Predictions of a model fitted to DFT for known or invented materials (not calculations):

Task: estimate the ML-r²SCAN+rVV10 result for orthorhombic In₃SiBiP (Fddd, orthorhombic).
Answer: reflectivity at the dip 53.6 %

Q: What does ML-DFT (r2SCAN) give for tetragonal Au₄Ba₂Ge₃Sb (P4̄m2, tetragonal)?
A: The reflectivity at the dip is 44.1 %.

Q: What does ML-DFT (r2SCAN) give for monoclinic Sr₅Mg₆ (C2/m, monoclinic)?
A: The reflectivity at the dip is 60.6 %.

Q: What does ML-DFT (r2SCAN) give for rhombohedral Ga₄₈Al₇Zr₇La (R3m, rhombohedral)?
A: The reflectivity at the dip is 67.6 %.